Surrogate-model predictions

SiC in F-43m, In migration by the vacancy mechanism, 3C, on Si's site, paired with a vacancy of Si, charge 0 by ML-DFT-r2SCAN → migration barrier 5.9 eV